- double perovskite Sr2YTaO6, F at the O position (FO), under the most favorable growth conditions for the defect: ML-r²SCAN with HSE06 band edges (remark: further charges may be stable) E_form (EF at midgap) -0.82 eV
- La4NiS3 (No. 13): ML-r²SCAN, from the Fermi surface directionally averaged Drude plasma energy 1.75 eV
- Ca4S3Cl2 (Pmn21): ML-DFT-HSE06 estimated band gap 3.91 eV
- Bi8S9 (No. 166), S vacancy (V_S) diffusion, path: the easiest: ML-r²SCAN+rVV10 on a learned potential's paths activation energy for migration 1.15 eV
- Sm2Ti2O5S2 (No. 139), N at the S position (NS), under the most favorable growth conditions for the defect: ML-r²SCAN with HSE06 band edges (remark: further charges may be stable) E_form (EF at midgap) 2.69 eV
- LaMgVN2 (P-3m1), (0001) surface: ML-RPBE ΔE_ads(OOH) at the RPBE level 1.86 eV
- Rb2SrZn2S4 (No. 12): ML-DFT-HSE06 estimated band gap 3.26 eV
- Cd5Ge5P7N3 (No. 9), N vacancy (VN): ML-r²SCAN with HSE06 band edges (remark: further charges may be stable) transition level ε(+/0) measured from the VBM 0.86 eV
- Al25Nb10.7O64.3 glass: ML-r²SCAN with HSE06's shift (remark: a learned potential made the glass; this method failed a lab check) estimated Tauc band gap 4.41 eV
- NiTe2 contact to PtS2 monolayer: ML-r²SCAN+rVV10 unrelaxed W_sep 0.30 J/m^2
- Mn3Zn2N (No. 213): ML-DFT-r2SCAN estimated band gap 0.00 eV
- Sc5Sb2P (No. 62), (102) face: ML-DFT-r2SCAN work function φ 3.45 eV
- In19.6Ga9.2Sn5.6Zn5.6O60 glass: ML-r²SCAN+rVV10 (remark: a learned potential made the glass) gravimetric density 6.38 g/cc
- Cd(0001) on top of rhombohedral Al2O3(0001): ML-r²SCAN+rVV10 with HSE06 band edges (remark: this method failed a lab check) n-type Schottky barrier 4.57 eV
- Sn(100) on top of polar orthorhombic hafnia-type ZrO2(100): ML-r²SCAN+rVV10 (remark: this method failed a lab check) interfacial cleavage energy 0.52 J/m^2
- junction between GaSb and In0.5625Al0.4375As0.75P0.25 grown on In0.75Al0.25As(001): ML-HSE06+SOC (remark: this method failed a lab check) valence-band edge of GaSb above that of In0.5625Al0.4375As0.75P0.25 0.98 eV
- amorphous Ge35S42Te23: ML-r²SCAN with HSE06's shift (remark: a learned potential made the glass; this method failed a lab check) estimated Tauc band gap 1.04 eV
- Li2Zr7N10 (No. 12): ML-DFT-r2SCAN εs 57.6
- Ir2Ga (I4/mmm): ML-DFT-r2SCAN plasma frequency 6.60 eV
- Ag2GeO3 (P212121), N on O's site: ML-r²SCAN with HSE06 band edges (remark: further charges may be stable) transition level ε(+/0) measured from the VBM 0.24 eV
- largely disordered LaZr/amorphous SiO2 gate stack: ML-DFT-r2SCAN (remark: a learned potential made the glass; this method failed a lab check) metal gate effective work function 3.08 eV
- Pm-3m HoRh(111) on P-4m2 Ga2AsP(001) [zincblende (100)]: ML-r²SCAN+rVV10 with HSE06 band edges (remark: this method failed a lab check; 4f levels left out) n-type Schottky barrier 1.01 eV
- Y8CP3Se3 (R-3m), (0001) surface: ML-vdW-DF-cx surface energy 1.11 J/m^2
- pyrochlore Y2Ru2O7, neutral Y vacancy (VY), yttrium chemical potential at its upper limit: ML-DFT-r2SCAN energy of formation 9.42 eV